According to ML-r²SCAN+U+rVV10, LaCr(PO4)2 (P-1, triclinic) has a modulus of elasticity in shear of 54 GPa.